We used a machine-learned model to estimate what the named method would give for every value below; these are not calculations or measurements. Some random noise has been added.

Going by ML-estimated r2SCAN+rVV10, the work of separation (relaxed separated slabs minus the joined interface, per unit area, with the impurity on its preferred side) for a film of Sn(100) on AlF3(11-20) (rhombohedral trifluoride structure) with 8.7e14 atoms/cm² of Cr at the interface (remark: this method failed a lab check: a work of adhesion's change between two substrates) should be 0.6 J/m².
When CuAu(101) on rhombohedral oxyfluoride-type YOF(0001) with 7.3 atoms/nm² of S trapped beneath the film (remark: this method failed a lab check: a work of adhesion's change between two substrates) is treated with ML-estimated r2SCAN+rVV10, the interfacial work of separation (both surfaces relaxed, impurity retained by the one that binds it more strongly) is 0.2 J/m2.
Property: relaxed work of adhesion; system: Pt(001) deposited over Si impurities at 7.5e14 cm⁻² on orthorhombic perovskite-type NaTaO3(120) (remark: not checked against measurements); ML-estimated r2SCAN value: 0.9 J/m².
Within the ML-estimated r2SCAN+rVV10 approximation, the relaxed work of adhesion for the interface between Fe(110) and SrF2(111) (fluorite structure) containing 5.8e14 atoms/cm² of P (remark: this method failed a lab check: a work of adhesion's change between two substrates) takes the value 0.18 J/m2.
